A fitted model's guesses for materials that may not exist

Formula, Symmetry, Theory, Predicted E_g [eV]
hexagonal Ge6 V6 Y1, P6/mmm, ML-r²SCAN, 0.0